Machine-learning estimates, not calculations

crystal, case, functional, remark, result
wurtzite AlN, Te-on-N substitution in the first coordination shell of the Ti-on-Al substitution, estimated HSE06, -, Fermi-level-dependent binding energy at the valence band's top -0.83 eV
c-Si, Cl_i-O_i complex, surrogate HSE06, -, binding energy for E_F pinned at the conduction band's bottom 0.65 eV
hexagonal GaN, first-neighbour pair formed by the Sn-on-Ga substitution and a single W atom replacing Ga, surrogate HSE06, shallow levels aren't counted, E(+3/+2) − E_VBM 1.38 eV
rutile GeO2, "complex of a Te_O substitution and an extra, interstitial Cr atom", surrogate HSE06, shallow levels aren't counted, E_C − ε(+1/0) 0.47 eV